a-SiO2/a-HfO2 (oxide layer: 75% Nb + 25% Te) by ML-r²SCAN (remark: a learned potential made the glass; this method failed a lab check; the HfO2 is largely crystalline) → threshold voltage shift -0.48 V
a-SiO2/a-HfO2 (oxide layer: 50% Nb + 50% Zr) by ML-r²SCAN (remark: a learned potential made the glass; this method failed a lab check; the HfO2 is largely crystalline) → threshold voltage shift -0.11 V
amorphous SiO2/HfO2 with an oxide layer of 75% Dy and 25% Ta by ML-r²SCAN (remark: a learned potential made the glass; this method failed a lab check; the HfO2 is largely crystalline) → threshold voltage shift -0.27 V
a-SiO2/a-HfO2 (oxide layer: 75% Ag + 25% Gd) by ML-r²SCAN (remark: a learned potential made the glass; this method failed a lab check; the HfO2 is largely crystalline) → threshold voltage shift -0.89 V
a-SiO2/a-HfO2 (oxide layer: 50% Sn + 50% Bi) by ML-r²SCAN (remark: a learned potential made the glass; this method failed a lab check; the HfO2 is largely crystalline) → threshold voltage shift -0.38 V
a-SiO2/a-HfO2 (oxide layer: 75% Zr + 25% U) by ML-r²SCAN (remark: a learned potential made the glass; this method failed a lab check; the HfO2 is largely crystalline) → threshold voltage shift -0.14 V
a-SiO2/a-HfO2 (oxide layer: 50% Bi + 50% Ca) by ML-r²SCAN (remark: a learned potential made the glass; this method failed a lab check; the HfO2 is largely crystalline) → threshold voltage shift -0.88 V
a-SiO2/a-HfO2 (oxide layer: 50% Gd + 50% Ho) by ML-r²SCAN (remark: a learned potential made the glass; this method failed a lab check; the HfO2 is largely crystalline) → threshold voltage shift -0.39 V
amorphous SiO2/HfO2 with an oxide layer of 75% Ta and 25% La by ML-r²SCAN (remark: a learned potential made the glass; this method failed a lab check; the HfO2 is largely crystalline) → threshold voltage shift -0.26 V
amorphous SiO2/HfO2 with an oxide layer of 75% Nd and 25% Eu by ML-r²SCAN (remark: a learned potential made the glass; this method failed a lab check; the HfO2 is largely crystalline) → threshold voltage shift -0.54 V
a-SiO2/a-HfO2 (oxide layer: 50% Mg + 50% Pa) by ML-r²SCAN (remark: a learned potential made the glass; this method failed a lab check; the HfO2 is largely crystalline) → threshold voltage shift -0.19 V
a-SiO2/a-HfO2 (oxide layer: 50% P + 50% W) by ML-r²SCAN (remark: a learned potential made the glass; this method failed a lab check; the HfO2 is largely crystalline) → threshold voltage shift -0.35 V
amorphous SiO2/HfO2 with an oxide layer of 75% Sc and 25% Ge by ML-r²SCAN (remark: a learned potential made the glass; this method failed a lab check; the HfO2 is largely crystalline) → threshold voltage shift -0.12 V
amorphous SiO2/HfO2 with an oxide layer of 75% Ga and 25% Sn by ML-r²SCAN (remark: a learned potential made the glass; this method failed a lab check; the HfO2 is largely crystalline) → threshold voltage shift 0.08 V
a-SiO2/a-HfO2 (oxide layer: 50% Ba + 50% Be) by ML-r²SCAN (remark: a learned potential made the glass; this method failed a lab check; the HfO2 is largely crystalline) → threshold voltage shift -0.83 V
amorphous SiO2/HfO2 with an oxide layer of 75% Cs and 25% Sn by ML-r²SCAN (remark: a learned potential made the glass; this method failed a lab check; the HfO2 is largely crystalline) → threshold voltage shift -1.75 V
amorphous SiO2/HfO2 with an oxide layer of 75% Rb and 25% Nb by ML-r²SCAN (remark: a learned potential made the glass; this method failed a lab check; the HfO2 is largely crystalline) → threshold voltage shift -1.65 V
a-SiO2/a-HfO2 (oxide layer: 75% La + 25% B) by ML-r²SCAN (remark: a learned potential made the glass; this method failed a lab check; the HfO2 is largely crystalline) → threshold voltage shift -0.55 V
a-SiO2/a-HfO2 (oxide layer: 75% Yb + 25% B) by ML-r²SCAN (remark: a learned potential made the glass; this method failed a lab check; the HfO2 is largely crystalline) → threshold voltage shift -0.23 V
a-SiO2/a-HfO2 (oxide layer: 75% Ti + 25% Al) by ML-r²SCAN (remark: a learned potential made the glass; this method failed a lab check; the HfO2 is largely crystalline) → threshold voltage shift 0.01 V
a-SiO2/a-HfO2 (oxide layer: 50% Ge + 50% Ra) by ML-r²SCAN (remark: a learned potential made the glass; this method failed a lab check; the HfO2 is largely crystalline) → threshold voltage shift -0.78 V
amorphous SiO2/HfO2 with an oxide layer of 50% P and 50% Nd by ML-r²SCAN (remark: a learned potential made the glass; this method failed a lab check; the HfO2 is largely crystalline) → threshold voltage shift -0.44 V
a-SiO2/a-HfO2 (oxide layer: 50% Mg + 50% Pm) by ML-r²SCAN (remark: a learned potential made the glass; this method failed a lab check; the HfO2 is largely crystalline) → threshold voltage shift -0.46 V
amorphous SiO2/HfO2 with an oxide layer of 75% Ce and 25% U by ML-r²SCAN (remark: a learned potential made the glass; this method failed a lab check; the HfO2 is largely crystalline) → threshold voltage shift -0.43 V